Zr6IrSi2 [P-62m] | ML-r2SCAN | lowest plasmon energy 17.2 eV
Nd5TiNbCrIr4 [#47] | ML-r2SCAN | Fermi-surface rms average of v_F 2.78 ×10⁵ m/s
Zr2CoAs3S [#99] | ML-r2SCAN | ρ_calc 6.71 g/cc
Co2NiPt3 [#164] | ML-r2SCAN | electrical resistivity times electron MFP 7.3 ×10⁻¹⁶ Ω m²
SrGe2Sb2 [#139] | ML-HSE06 | predicted band gap with SOC 0.00 eV
TlCs(NO2)2 [#43] | ML-HSE06 | predicted direct band gap 3.84 eV
CsAlCr2O8 [#12] | ML-r2SCAN shifted to the HSE06 gap | E_onset (direct absorption, α = 10/μm) 4.12 eV
MgRuBiO6 [#102] | ML-r2SCAN shifted to the HSE06 gap | index of refraction at 589 nm for light polarized perpendicular to the c-axis 3.57
amorphous Si–Al–Y–O–N (21.4 at.% Si, 10.3 at.% Al, 6.5 at.% Y, 49.4 at.% O and 12.4 at.% N) | ML-r2SCAN+rVV10 (remark: a learned potential made the glass) | mean bond distance 1.867 Å
La3Pd3Ag [C2/m] | ML-r2SCAN | lowest plasmon energy 10.4 eV
BaCaMgAs2 [#36] | ML-r2SCAN+rVV10 | m*_DOS (electrons) 0.43 m_e
disodium trisulfide (Na2S3) [#152] | ML-r2SCAN+rVV10 shifted to the HSE06 gap | RI at 589 nm 2.27
BaAlBiP4O13 [#62] | ML-r2SCAN | C66 35.4 GPa
Li2CdHfF8 [#82], T = 300 K | ML-r2SCAN | percent 4-phonon contribution to τ⁻¹ of heat-carrying phonons 7.3
rubidium niobate (RbNbO3) [#227] | ML-r2SCAN | lattice contribution to the permittivity ε_latt 75
ordered AcBr2.5Cl0.5 [#6] | ML-r2SCAN with spin–orbit coupling | spin splitting of the valence band 3.83 meV
Sr6SnAu5 [Cmmm] | ML-r2SCAN | imaginary part of the interband dielectric function at 2 eV 6.8
CsIn3S5 [#12] | ML-r2SCAN | phonon free energy F_ph(200 K) 3.1 meV/atom
Zr5Mn2Sn [I4/mcm] | ML-r2SCAN | E_form (SOC) -0.21 eV per atom
K2BrF [#129] | ML-r2SCAN+rVV10 | predicted spin-orbit-corrected direct band-gap energy 5.15 eV
Ti2Te [#63] | ML-r2SCAN | ħω_p (max) 2.85 eV
Sr6MgTiBe3O12 [#194] | ML-r2SCAN | in-plane (ab) electron effective mass 3.9 m_e
Lu2PtGe6 [#64] | ML-r2SCAN | colour parameter L* 80.2
CaEu2Y2 [R-3] | ML-r2SCAN | largest local moment 7.1 μB